Rough figures, taken from calculations and perturbed at random

compound, system, functional, remark, binding energy of the pair in charge state -1 [eV]
3C-SiC, vacant Si site next to a H_i interstitial, approximate HSE06, v_Si–H_i can rearrange into a lower defect; v_Si can rearrange into a lower defect, 4.68